Surrogate-model predictions

| formula | method | remark | work of separation [J m-2] |
|---|---|---|---|
| I4/mcm Nb5Ge3(110) on R-3c AlF3(01-12) | ML-estimated r2SCAN+rVV10 | this method failed a lab check: work of separation | 0.75 |
| film of NiSi(001) (Pnma) on MgAg(100) (Pm-3m) | ML-estimated r2SCAN+rVV10 | - | 2.5 |
| Rh(001) on top of rock salt-structured NbN(001) | ML-estimated r2SCAN+rVV10 | this method has passed no lab check, and failed one on pairs that react | 3.67 |
| film of Sr3SnO(110) (Pm-3m) on Th(100) (Fm-3m) | ML-estimated r2SCAN+rVV10 | - | 0.82 |
| film of Nd2O2S(0001) (P-3m1) on Rb2P3(111) (Fmmm) | ML-estimated r2SCAN+rVV10 | - | 0.42 |
| film of NiSb2(010) (Pnnm) on TbMg(100) (Pm-3m) | ML-estimated r2SCAN+rVV10 | - | 2.74 |
| film of Ti3B4(001) (Immm) on MnPt(110) (P4/mmm) | ML-estimated r2SCAN+rVV10 | - | 3.63 |
| Im-3m K(110) on P-3m1 CaMg2As2(0001) | ML-estimated r2SCAN+rVV10 | this method failed a lab check: work of separation | 0.34 |
| film of Mo3Si(100) (Pm-3n) on Cs2TeCl6(100) (Fm-3m) | ML-estimated r2SCAN+rVV10 | this method failed a lab check: work of separation | 0.46 |
| I-42d SiO2(100) on Pnma Ca2Ge(001) | ML-estimated r2SCAN+rVV10 | - | 2.96 |
| film of Al(111) (Fm-3m) on RbErO2(10-14) (R-3m) | ML-estimated r2SCAN+rVV10 | this method failed a lab check: work of separation | 0.89 |
| film of W2C(111) (Pbcn) on Rb2PtCl6(100) (Fm-3m) | ML-estimated r2SCAN+rVV10 | this method failed a lab check: work of separation | 1.12 |
| film of NbRh3(111) (Pm-3m) on CuRhO2(10-14) (R-3m) | ML-estimated r2SCAN+rVV10 | this method failed a lab check: work of separation | 3.09 |
| Pm-3m CoAl(110) on Fd-3m Lu2Ti2O7(110) | ML-estimated r2SCAN+rVV10 | this method failed a lab check: work of separation | 1.06 |
| film of Na(111) (Im-3m) on GaSe(0001) (P6_3/mmc) | ML-estimated r2SCAN+rVV10 | this method failed a lab check: work of separation | 0.45 |
| Cu(001) on top of Si-terminated A15-structured Mo3Si(110) | ML-estimated r2SCAN+rVV10 | this method has passed no lab check, and failed one on pairs that react | 3.42 |